Formula, Symmetry, Functional, Predicted Eg (direct) [eV]
Ga2 S6 Sr3, "R3c, No. 161", ML-r²SCAN+U, 3.18